{"compound": "Sr9Cr5O18", "space_group": "Cmc2_1, orthorhombic", "method": "ML-r2SCAN+U", "remark": "without LO-TO splitting", "highest-frequency Γ mode without LO–TO splitting [1/cm]": 765}
{"compound": "SbAsSe4O11", "space_group": "R-3m, rhombohedral", "method": "ML-r2SCAN meta-GGA", "remark": "without LO-TO splitting", "highest-frequency Γ mode without LO–TO splitting [1/cm]": 938}